About these data: all values are estimated by a machine-learned model of the named method and are neither calculated nor measured. Some random noise has been added.

In ML-DFT-r2SCAN, the segregation energy (energy change on moving the dopant from inside the semiconductor to its most stable interface site) associated with a single O interstitial at the buried interface of a-Al2Mg2O5-covered Si (001) (remark: an idealized interface; a learned potential made the glass) is -1.64 eV.
Going by ML-DFT-r2SCAN, the solute segregation energy (energy with the dopant at its preferred interface site less that with it in the semiconductor) for the Al_Si substitutional defect at the Si (001) face beneath a layer of HfGe (remark: an idealized interface) should be -0.93 eV.
For reference, the ML-DFT-HSE06 trap binding energy (last interstitial only, all species neutral, positive if trapped) for the B_i defect attached to the dopant-decorated vacancy B2V in diamond cubic Si (Fd$\bar{3}$m) is about 5.5 eV.
Our ML-DFT-HSE06 estimate of the attachment energy (one extra neutral interstitial joining a neutral cluster, positive if bound) for the defect in diamond-cubic Ge (Fd-3m) made by adding the vanadium interstitial to a complex of one vacancy and three Al on adjoining lattice sites is 3.1 eV.
Result for rutile-structured SnO2 (101) covered first with a sheet density of 5.5e14 B atoms per cm² and then with Sn (100) (remark: not checked against measurements), ML-DFT-r2SCAN level, relaxed work of separation (impurity left on the energetically preferred surface): 0.1 J/m².
In the case of H$_{Ge}$–Hf$_{i}$ in zinc-blende SiGe (alloy with ordered site occupancy), the binding energy (positive if they attract) (between neutral defects) from ML-DFT-HSE06 is 2.92 eV.
For Hf in an interstitial position paired with O in an interstitial position in Si, the pairing energy (neutral defects, positive means attraction) expected from ML-DFT-HSE06 is 0.92 eV.
If you need the work of separation (relaxed, with the impurity staying on whichever surface gives the lower energy) for the Bi (0001)/Sc-terminated aluminium diboride-structured ScB2 (0001) interface with P at a coverage of 1.14 ML (remark: this method has passed no lab check, and failed one on pairs that react), ML-r2SCAN+rVV10 gives about 0.4 J/m².
We report the ML-r2SCAN+rVV10 relaxed separation work (lower of the values for leaving the impurity on the film or on the substrate) for Cu (001) bonded to ζ-Fe2N-structured Mo2C (111) with 4.1e14 atoms/cm² of Cl in between (remark: this method has passed no lab check, and failed one on pairs that react) as about 1.0 J/m².
The pair binding energy (> 0 is attractive) for neutral pair from neutral constituents that ML-DFT-HSE06 assigns to a complex of a substitutional Mo atom and a substitutional Hf atom in Ge is about 1.4 eV.
According to ML-DFT-HSE06, the binding energy (positive if they attract) (between neutral defects) for the Al_i–Hf_i center in Si equals about 0.6 eV.
Here the interfacial work of separation for an interface holding 10.6 atoms/nm² of Cl between In (101) and ZrO2 (001) (tetragonal zirconia type) (remark: this method failed a lab check: a work of adhesion's change between two substrates) is given by ML-r2SCAN+rVV10 as 0.8 J/m².
We report the ML-DFT-r2SCAN relaxed work of separation (impurity left on the energetically preferred surface) for Mo (110) on Mo-terminated CuAl2-structured Mo2B (001) with H at a coverage of 1/3 ML where the two meet (remark: not checked against measurements) as about 4.31 J/m².
Evaluating the bulk-to-interface segregation energy for the Se_Si substitutional defect in the interfacial region of Mo3Ge/Si (001) (remark: an idealized interface) with ML-DFT-r2SCAN gives -2.3 eV.
The ML-r2SCAN+rVV10 relaxed separation work for the K (110)/Hf-terminated aluminium diboride-structured HfB2 (0001) stack with an amount of F equivalent to 2.00 ML between the layers (remark: this method has passed no lab check, and failed one on pairs that react) is about 0.53 J/m².
Applied to Pt (111) on fluorite-structured CaF2 (111) with 9.0e14 Cl atoms per square centimetre where the two meet (remark: this method failed a lab check: a work of adhesion's change between two substrates), ML-r2SCAN+rVV10 gives the relaxed work of separation (impurity left on the energetically preferred surface) as 0.4 J/m².
For a Ni–P defect pair (NiSi–PSi) in elemental silicon, the binding energy E<sub>b</sub> (isolated defects minus complex) for neutral defects at the ML-DFT-HSE06 level of theory is 2.1 eV.
